Machine-learning estimates, not calculations

At the surrogate r2SCAN+rVV10 level, lead (111) (Fm-3m)/silver sulfate (001) (Fddd) (remark: this method failed a lab check: work of separation) shows a work of separation W_sep of 0.76 J/m^2.
According to surrogate r2SCAN+rVV10, Fd-3m LaRu2(100) on F-43m GaAs(110) (remark: this method failed a lab check: work of separation) has a work of separation W_sep of 2.03 J/m^2.
At the surrogate r2SCAN+rVV10 level, the nickel (111)/Sr-terminated strontium molybdate(IV) (001) (cubic perovskite structure) interface (remark: this method has passed no lab check, and failed one on pairs that react) shows a work of separation W_sep of 1.51 J/m^2.
At the surrogate r2SCAN+rVV10 level, Fm-3m K2S(110) on I41/a BaMoO4(101) shows a work of separation W_sep of 0.74 J/m^2.
According to surrogate r2SCAN+rVV10, P4/mbm Hf3Si2(100) on Pca21 HfO2(100) (remark: this method failed a lab check: work of separation) has a work of separation W_sep of 2.17 J/m^2.
At the surrogate r2SCAN+rVV10 level, Ru2Si (100) (Pnma)/cobalt aluminide (100) (Pm-3m) shows a work of separation W_sep of 5.23 J/m^2.
According to surrogate r2SCAN+rVV10, P63/mcm Hf5Si3(10-10) on I4/m Zr5Te4(100) has a work of separation W_sep of 1.76 J/m^2.
According to surrogate r2SCAN+rVV10, Fm-3m Th(110) on P4/nmm CaHCl(001) (remark: this method failed a lab check: work of separation) has a work of separation W_sep of 0.33 J/m^2.
According to surrogate r2SCAN+rVV10, Fd-3m YIr2(111) on Pn-3m SiC2N4(111) (remark: this method failed a lab check: work of separation) has a work of separation W_sep of 1.96 J/m^2.
At the surrogate r2SCAN+rVV10 level, calcium orthostannate (101) (Pbam)/indium antimonide (110) (F-43m) shows a work of separation W_sep of 0.71 J/m^2.
At the surrogate r2SCAN+rVV10 level, the tungsten (110)/V-terminated vanadium diboride (0001) (aluminium diboride structure) interface (remark: this method has passed no lab check, and failed one on pairs that react) shows a work of separation W_sep of 6.4 J/m^2.
At the surrogate r2SCAN+rVV10 level, the rhodium (111)/indium oxide (11−20) (corundum structure) interface (remark: this method failed a lab check: a work of adhesion's change between two substrates) shows a work of separation W_sep of 1.81 J/m^2.
At the surrogate r2SCAN+rVV10 level, TaNi2 (112) (I4/mmm)/lithium chloride (100) (Fm-3m) (remark: this method failed a lab check: work of separation) shows a work of separation W_sep of 0.63 J/m^2.
According to surrogate r2SCAN+rVV10, Fm-3m ThN(100) on Cmc21 K2Se3(010) (remark: this method failed a lab check: work of separation) has a work of separation W_sep of 2.6 J/m^2.
At the surrogate r2SCAN+rVV10 level, LaGa2 (10-11) (P6/mmm)/NbRu (111) (P4/mmm) shows a work of separation W_sep of 3.38 J/m^2.
At the surrogate r2SCAN+rVV10 level, CaAg (010) (Cmcm)/cadmium sulfide (111)A (F-43m) (remark: this method failed a lab check: work of separation) shows a work of separation W_sep of 1.49 J/m^2.
According to surrogate r2SCAN+rVV10, the thallium (0001)/niobium monoxide (110) (niobium monoxide structure) interface (remark: this method has passed no lab check, and failed one on pairs that react) has a work of separation W_sep of 1.69 J/m^2.
According to surrogate r2SCAN+rVV10, Fm-3m Rh(110) on Cmcm YGe3(001) has a work of separation W_sep of 3.89 J/m^2.
At the surrogate r2SCAN+rVV10 level, Cmcm YSi(111) on Fm-3m Pt(111) shows a work of separation W_sep of 4.1 J/m^2.
At the surrogate r2SCAN+rVV10 level, hafnium trisulfide (001) (P2_1/m)/barium metaplumbate (100) (Imma) shows a work of separation W_sep of 0.7 J/m^2.
At the surrogate r2SCAN+rVV10 level, PtIn2 (110) (Fm-3m)/rubidium calcium fluoride (110) (Pm-3m) (remark: this method failed a lab check: work of separation) shows a work of separation W_sep of 0.65 J/m^2.
According to surrogate r2SCAN+rVV10, BaCu2O2 (100) (I4_1/amd)/erbium oxyselenide (0001) (P-3m1) has a work of separation W_sep of 0.9 J/m^2.
At the surrogate r2SCAN+rVV10 level, dicobalt boride (101) (I4/mcm)/thorium monotelluride (100) (Pm-3m) shows a work of separation W_sep of 4.78 J/m^2.
According to surrogate r2SCAN+rVV10, CoGa (110) (Pm-3m)/MgAu (111) (Pm-3m) has a work of separation W_sep of 2.24 J/m^2.